Values estimated by a neural network for possibly hypothetical materials (not first-principles results).

MgGa2 on InP (110) was studied in ML-r²SCAN, where its interface energy equals 0.34 J/m².